Predictions of a model fitted to DFT

[ML-r²SCAN] Ba impurity in Rh at T = 550 K: grain-boundary segregation free energy ΔG_seg = -2.17 eV